About these data: all values are estimated by a machine-learned model of the named method and are neither calculated nor measured. Some random noise has been added.

Our ML-estimated r²SCAN+rVV10 estimate of the relaxed work of separation (cost per unit area of detaching the film, with the impurity on the more favourable face) for LiF (110) (rock salt structure) coated with Ir (001), with 9.0 atoms of Cr per square nanometre at the boundary (remark: this method failed a lab check: a work of adhesion's change between two substrates) is 1.8 J m⁻².
The table lists the ML-estimated r²SCAN+rVV10 relaxed work of adhesion for the interface between Co (0001) and Al-ended Ti₂AlN (0001) (211 MAX structure) containing O at a dose of 8.7e14 cm^-2 (remark: this method has passed no lab check, and failed one on pairs that react) as 2.3 J m⁻².
This section concerns YB₆ (111) (calcium hexaboride structure) covered first with 4.3 atoms/nm² of H and then with CuAu (101) (remark: not checked against measurements), whose impurity-modified work of separation in ML-estimated r²SCAN is 1.1 J m⁻².
Within the ML-estimated r²SCAN+rVV10 approximation, the relaxed interfacial work of separation for Mo₂C (111) (ζ-Fe2N structure) covered first with an amount of H equivalent to 1.18 ML and then with Ag (001) (remark: this method has passed no lab check, and failed one on pairs that react) takes the value 1.34 J m⁻².
The short answer is that the ML-estimated r²SCAN+rVV10 separation energy per unit area (after relaxation, impurity kept on the side that minimizes the energy) for a layer of Ag (111) on a substrate of Ca-ended CaTiO₃ (010) (orthorhombic perovskite structure) with an amount of H equivalent to 0.20 ML sandwiched between them (remark: this method failed a lab check: a work of adhesion's change between two substrates) is about 0.9 J m⁻².
What does ML-estimated r²SCAN give for the relaxed film-substrate work of separation of the Pd (001)/ZrO₂ (101) (tetragonal zirconia structure) interface after the addition of a sheet density of 1.3e15 B atoms per cm² (remark: not checked against measurements)? about 1.06 J m⁻².
Going by ML-estimated r²SCAN, the relaxed separation energy per unit area for Pb (001) on RuSi (110) (caesium chloride structure) with 9.8e14 H atoms per square centimetre between them (remark: not checked against measurements) should be 0.29 J m⁻².
We report the ML-estimated r²SCAN+rVV10 relaxed work of adhesion for W (110) in contact with TaN-ended TaN (101̄1) (tungsten carbide structure) across an interface containing 4.4 atoms of H per square nanometre (remark: this method has passed no lab check, and failed one on pairs that react) as 3.97 J m⁻².
Checked the ML-estimated r²SCAN+rVV10 work of separation (relaxed, with the impurity staying on whichever surface gives the lower energy) for the Ta (110)/Ti₅Si₃ (101̄0) (Mn5Si3 structure) interface with C at 9.2 atoms per nm² (remark: this method has passed no lab check, and failed one on pairs that react) and got about 4.0 J m⁻².
We report the ML-estimated r²SCAN+rVV10 separation energy per unit area (after relaxation, impurity kept on the side that minimizes the energy) for an interface holding Ti at 6.6 atoms per nm² between Cu (111) and B-ended ZrB₂ (0001) (aluminium diboride structure) (remark: this method has passed no lab check, and failed one on pairs that react) as 4.1 J m⁻².
